Learned estimates of DFT results for materials that may not exist (not simulated directly):

| Compound | Space group | Functional | ion-clamped dielectric constant |
|---|---|---|---|
| Rb4SiSb2F14 | P-1 | ML-r²SCAN | 2.19 |